Estimates, from a fitted model

# ML-estimated static dielectric constant; ML-estimated microhardness [gigapascals]
Ca3ZnO4 (Fm-3m) | 13.1 6.1